Rough figures, taken from calculations and perturbed at random

* bixbyite In2O3, substitutional Ti on the In site and the Ge-on-In substitution on neighbouring sites: approximate HSE06 binding energy of the pair in charge state +2 0.14 eV
* InGaAs2 (space group P-4m2), C atom at an interstitial site, q = +2, ordered zinc-blende: approximate HSE06 activation energy for migration (within the (0 0 1) plane) 1.23 eV
* silicon, Al occupying one Si site paired with Zn occupying one Si site at nearest-neighbour distance: approximate HSE06 energy gain upon Al_Si(-1) + Zn_Si(+1) → Al_Si–Zn_Si(0) 0.87 eV
* MgO (space group Fm-3m), vacancy-mediated Al diffusion, rock-salt, on Mg's site, paired with a vacancy of Mg, charge -1: approximate r2SCAN long-range migration barrier (in all three dimensions) 1.9 eV
* diamond, complex of magnesium replacing a carbon atom and interstitial carbon: approximate HSE06 CBM-referenced depth of ε(-1/-2) 0.87 eV
* 4H-SiC (space group P63mc), extra F atom between lattice sites next to Ti substituting for Si: approximate HSE06 defect-pair binding energy for Ti_Si(0) + F_i(-1) → Ti_Si–F_i(-1) 0.55 eV
* β-Si3N4, H interstitial next to Ge occupying one Si site: approximate HSE06 binding energy, neutral complex from neutral partners 0.61 eV
* wurtzite ZnO, Zn monovacancy immediately neighbouring a single Zn vacancy: approximate HSE06 (remark: the host may rearrange around v_Zn–v_Zn(0); the host may rearrange around v_Zn–v_Zn(-1)) charge transition level (0/-1) below the conduction band minimum 1.67 eV
* SnO2 (space group P42/mnm), Ga migration by the vacancy mechanism, rutile, on Sn's site, paired with a vacancy of Sn, charge -5: approximate r2SCAN (remark: r2SCAN's barrier changed by -0.32 eV from the smaller supercell to the larger, so it may not be converged in the cell's size; The guest and the vacancy have formal charges of one sign, so they may repel, and be kept together only by the definition) migration energy (along [0 0 1]) 2.05 eV
* zinc-blende GaAs, complex of Be replacing a Ga atom and a Te atom occupying an As site: approximate HSE06 charge-neutral pair binding energy 1.67 eV
* monoclinic HfO2, H interstitial next to N at a site normally held by O: approximate HSE06 binding energy (attraction positive) for N_O(-1) + H_i(-1) → N_O–H_i(-2) -0.31 eV
* wurtzite AlN (space group P63mc), Ge on Al's site next to a vacancy of N: approximate HSE06 +3/+2 charge-state transition energy above the VBM 0.17 eV
* zinc-blende GaSb (space group F-43m), complex of Zn on the Ga sublattice and one Zn atom in place of a host Ga atom at nearest-neighbour separation: approximate HSE06 binding energy evaluated at the conduction band's bottom -0.39 eV
* β-Ga2O3, nearest-neighbour pair of the Mg_Ga substitutional defect and Mg substituting for Ga: approximate HSE06 energy of the -1/-2 transition below the conduction band bottom 2.57 eV
* TiO2 (space group P42/mnm), diffusing Hf interstitials in charge state +4, rutile: approximate HSE06 (remark: In r2SCAN a form with the displaced host atom further from the guest, or the host further rearranged, lies up to 0.6 eV below the lowest compact form) migration barrier (along [0 0 1]) 1.28 eV
* hexagonal La2O3, Ni in interstitial configuration in the 0 charge state: approximate HSE06 migration barrier (within the (0 0 1) plane) 0.78 eV
* HfZrO4 (space group Pc), Mg(i) with charge +2, ordered ferroelectric: approximate r2SCAN migration energy (along [1 0 0]) 2.39 eV
* zinc-blende ZnS, vacancy-mediated Se_S (V_S partner) in the 0 charge state: approximate HSE06 (remark: The r2SCAN search in 64 sites also met a path whose top is at only about 2.9 eV; The lowest form's or the saddle's largest moves, in the smaller cell and then in HSE06, add up to over 0.8 Å, so HSE06's value is less sure) rate-limiting migration barrier (in all three dimensions) 3.31 eV
* alpha-Al2O3, Ga occupying one Al site and the Si_Al substitutional defect on neighbouring sites: approximate HSE06 transition level above valence band (+1/-1) 6.8 eV
* rhombohedral LaAlO3, N on O's site next to a vacancy of O: approximate HSE06 (remark: N_O–v_O(+5) may not be converged) (+5/+3) level measured from the valence band maximum 1.29 eV
* cubic BN, -1 state of interstitially diffusing As: approximate r2SCAN migration barrier (in all three dimensions) 6.49 eV
* zinc-blende ZnSe, F interstitial in the -1 charge state: approximate r2SCAN hopping barrier for long-range diffusion (in all three dimensions) 1.33 eV
* WS2 (space group P63/mmc), diffusing P interstitials [-1], bulk 2H: approximate r2SCAN long-range migration barrier (within the (0 0 1) plane) 2.12 eV
* m-ZrO2, Ge on Zr's site next to Mg on Zr's site: approximate HSE06 (remark: the host may rearrange around Ge_Zr–Mg_Zr(0); the host may rearrange around Mg_Zr(+2)) binding energy (positive if they attract) (Fermi level at the host's own trapped hole's level) -0.3 eV